{"formula": "VSi2As(101) slab", "sg": "I4/mmm", "xc": "ML-DFT (r2SCAN)", "workfunction [eV]": 4.79}
{"formula": "a-P0.6Si0.4O2.3/Ge insulator-semiconductor interface", "xc": "ML-r²SCAN with hybrid band edges", "remark": "a learned potential made the glass; this method failed a lab check", "electron injection barrier [eV]": 4.50}
{"formula": "GaAs0.1875Sb0.8125/In0.875Al0.125As, strained to InAs (001)", "xc": "ML-HSE06+SOC", "remark": "this method failed a lab check", "VBO (first layer − the second layer) [eV]": 0.58}
{"formula": "ZrH2Se", "sg": "R3m", "xc": "ML-DFT (r2SCAN)", "ion-clamped dielectric constant": 17.2}
{"formula": "InMo6Se8", "sg": "R-3", "xc": "ML-DFT (r2SCAN)", "bulk elastic modulus [GPa]": 51.5}
{"formula": "amorphous In70Ge21Ga9 oxide", "xc": "ML-r²SCAN+rVV10", "remark": "a learned potential made the glass", "energy of formation ΔEf [eV per atom]": -1.80}
{"formula": "Cu3Au(111) bonded to CaZrO3(001)", "xc": "ML-r²SCAN+rVV10 with HSE06 band edges", "Ec − EF at the interface [eV]": 2.08}
{"formula": "SrRhPtSi2", "sg": "I-4m2", "xc": "ML-DFT (r2SCAN)", "predicted VBM–CBM gap [eV]": 0.00}
{"formula": "Ba2CePaN4", "sg": "P2/m", "xc": "ML-DFT (LDA)", "bulk elastic modulus [GPa]": 124}
{"formula": "Hf2N2Te", "sg": "P4_2/nmc", "xc": "ML-hybrid DFT (HSE06)", "predicted VBM–CBM gap [eV]": 1.36}
{"formula": "La14W8O37", "sg": "R3", "case": "paired La-on-W and W-on-La antisites, charge: 0", "xc": "ML-r²SCAN+rVV10", "energy required to interchange two atoms on nearby lattice sites [eV]": 3.34}
{"formula": "melt-quenched amorphous Ti–Zr–In–Al–O (19.6 at.% Ti, 8.3 at.% Zr, 3.8 at.% In, 2.8 at.% Al and 65.6 at.% O)", "xc": "ML-r²SCAN+rVV10", "remark": "a learned potential made the glass", "elastic modulus [GPa]": 128}
{"formula": "melt-quenched amorphous Zn–Sn–Ga–O (25.3 at.% Zn, 14.3 at.% Sn, 2.5 at.% Ga and 57.8 at.% O)", "xc": "ML-r²SCAN+rVV10", "remark": "a learned potential made the glass", "elastic modulus [GPa]": 111}
{"formula": "LuHg(110) (Pm-3m) on a tetragonal CuGaTe2(110) substrate", "xc": "ML-r²SCAN+rVV10 with HSE06 band edges", "remark": "this method failed a lab check", "Ec − EF at the interface [eV]": 0.53}
{"formula": "HfV2B2", "sg": "I4/mmm", "xc": "ML-DFT (r2SCAN)", "shear modulus μ [GPa]": 144}
{"formula": "Na2MoF5", "sg": "C2/c", "xc": "ML-r²SCAN+U", "effective mass of electrons [m_e]": 0.83}